# A fitted model's guesses for real and hypothetical materials

1. ZnIn$_4$Ge$_4$Si$_5$As$_6$ in Pmn2$_1$: ML-DFT-r2SCAN formation energy from the elements -0.16 eV atom⁻¹
2. junction between In$_{0.1875}$Al$_{0.8125}$As$_{0.75}$Sb$_{0.25}$ and Al$_{0.375}$In$_{0.625}$As on a (001) InP substrate: ML-HSE06+SOC (remark: this method failed a lab check) valence-band offset (In$_{0.1875}$Al$_{0.8125}$As$_{0.75}$Sb$_{0.25}$ minus In$_{0.625}$Al$_{0.375}$As) 0.05 eV
3. La2MgZn4Ge3 in P-4m2: ML-DFT-r2SCAN formation energy from the elements -0.52 eV atom⁻¹
4. Pb$_2$InGaTe$_5$ in Pna2$_1$: ML-r2SCAN+rVV10 formation energy from the elements -0.40 eV atom⁻¹
5. Mo3P on β-Ga2O3(100): ML-DFT-r2SCAN interface energy 1.37 J/m²
6. Rb$_2$W$_3$O$_9$(TeO$_3$) in P2$_1$/c: ML-DFT-HSE06 estimated band gap 4.00 eV
7. Fm-3m Ir(110) on Pm-3m Ca3SbTe(100): ML-r2SCAN+rVV10 with HSE06 band edges (remark: this method failed a lab check) n-type Schottky barrier height 0.70 eV
8. Ba$_3$MgSb$_2$O$_9$ in P6$_3$/mmc, vanadium dopant on a magnesium site: ML-r2SCAN with HSE06 band edges (remark: further charges may be stable) trap level E$_t$ − E$_v$ (+1/0) 3.40 eV